Surrogate-model predictions

Compound; Functional; Work of separation (WoS) [J/m²]
I4/mcm Pt₃Ge(101)/P6₃/mmc Be(10-11) junction; ML-r²SCAN+rVV10; 3.88
F-43m InP(100)/Cmcm BaZnOS(010) junction; ML-r²SCAN+rVV10; 0.54